crystal; space group; theory; remark; result
Cr3BWAu; P4/mmm; ML-r2SCAN meta-GGA; -; E_f 0.01 eV per atom
rhombohedral Bi(01-12) deposited on tetragonal PtS(110); -; ML-r2SCAN+rVV10 with HSE06 band edges; this method failed a lab check; n-type Schottky barrier 0.80 eV